Estimates for ideal, clean interfaces

tetragonal FeNi(001) on top of cubic Cu3Au(111) by ML-predicted r2SCAN+rVV10 → work of separation per unit area 3.12 J/m^2
rhombohedral Bi(0001) on top of hexagonal BN(0001) by ML-predicted r2SCAN+rVV10 (remark: this method failed a lab check: work of separation) → work of separation per unit area 0.32 J/m^2
hexagonal Pd2Si(11-21) on top of orthorhombic ZrGe(010) by ML-predicted r2SCAN+rVV10 → work of separation per unit area 2.57 J/m^2
hexagonal Hf5Ge3(10-10) on top of cubic Pb(100) by ML-predicted r2SCAN+rVV10 → work of separation per unit area 2.19 J/m^2